According to ML-r²SCAN+rVV10, tin monoxide (001) (P4/nmm) covered by TaRu(101) (P4/mmm) has an interface dipole Δ of 0.73 eV.
According to ML-r²SCAN+rVV10, zinc gallate (110) (Fd-3m) covered by scandium trialuminide (100) (Pm-3m) has an interface dipole Δ of -0.80 eV.
According to ML-r²SCAN+rVV10, Ba5Nb4O15(0001) (P-3m1) covered by lanthanum(0001) (P63/mmc) has an interface dipole Δ of 1.18 eV.
According to ML-r²SCAN+rVV10, indium phosphide (110) (F-43m) covered by bismuth vanadate (010) (C2/c) has an interface dipole Δ of 0.21 eV.
According to ML-r²SCAN+rVV10, ScPtSb(100) (F-43m) covered by molybdenum(100) (Im-3m), fit 2 has an interface dipole Δ of -0.19 eV.
At the ML-r²SCAN+rVV10 level, barium nickelate (10-10) (P63/mmc) covered by barium oxide (100) (Fm-3m) shows an interface dipole Δ of 0.20 eV.
According to ML-r²SCAN+rVV10, Ba4As2O(001) (I4/mmm) covered by yttrium scandate (110) (Pnma) has an interface dipole Δ of -0.14 eV.
According to ML-r²SCAN+rVV10, ruthenium diphosphide (010) (Pnnm) covered by zirconium germanate (112) (I41/a), fit 4 has an interface dipole Δ of -0.01 eV.
At the ML-r²SCAN+rVV10 level, barium magnesium tungstate (111) (Fm-3m) covered by tantalum diboride (0001) (P6/mmm) shows an interface dipole Δ of 3.19 eV.
At the ML-r²SCAN+rVV10 level, Pnma SrZrO3(001) on Fm-3m RbH(100) shows an interface dipole Δ of 2.22 eV.
At the ML-r²SCAN+rVV10 level, Hg3S2Cl2(100) (I213) covered by KInTe2(110) (I4/mcm) shows an interface dipole Δ of -1.77 eV.
At the ML-r²SCAN+rVV10 level, barium stannate (100) (Pm-3m) covered by gadolinium vanadate (100) (I41/amd) shows an interface dipole Δ of 0.92 eV.
At the ML-r²SCAN+rVV10 level, Sr3GaN3(0001) (P63/m) covered by strontium carbonate (001) (Pnma) shows an interface dipole Δ of -1.20 eV.
According to ML-r²SCAN+rVV10, lanthanum aluminate (100) (Pm-3m) covered by hafnium triselenide (101) (P21/m), fit 3 has an interface dipole Δ of 1.45 eV.
At the ML-r²SCAN+rVV10 level, gallium selenide (0001) (P-6m2) covered by strontium pyroborate (101) (P21/c), fit 2 shows an interface dipole Δ of -0.29 eV.
According to ML-r²SCAN+rVV10, CaMg2Bi2(01-11) (P-3m1) covered by tantalum diboride (0001) (P6/mmm), fit 2 has an interface dipole Δ of 1.99 eV.
At the ML-r²SCAN+rVV10 level, yttrium orthosilicate (11-1) (C2/c) covered by germanium telluride (100) (Fm-3m) shows an interface dipole Δ of 1.33 eV.
At the ML-r²SCAN+rVV10 level, lithium phosphide (0001) (P63/mmc) covered by zirconium dihydride (101) (I4/mmm) shows an interface dipole Δ of 1.70 eV.
At the ML-r²SCAN+rVV10 level, alumina(100) (C2/m) covered by Sr2Nb5O9(001) (P4/mmm) shows an interface dipole Δ of -0.91 eV.
According to ML-r²SCAN+rVV10, P-6m2 GaSe(0001) on R-3m CuAlO2(01-12) has an interface dipole Δ of -0.12 eV.
At the ML-r²SCAN+rVV10 level, Gd3NbO7(111) (Cmcm) covered by strontium sulfide (100) (Fm-3m), fit 4 shows an interface dipole Δ of -0.51 eV.
According to ML-r²SCAN+rVV10, InGaSb2(112) (P-4m2) [zincblende (110)] covered by V2GaC(10-10) (P63/mmc) has an interface dipole Δ of -0.06 eV.
According to ML-r²SCAN+rVV10, MgBe2N2(0001) (P-3m1) covered by copper antimony disulfide (100) (Pnma) has an interface dipole Δ of 0.39 eV.
According to ML-r²SCAN+rVV10, calcium oxide (100) (Fm-3m) covered by niobium ditelluride (10-1) (C2/m) has an interface dipole Δ of 0.85 eV.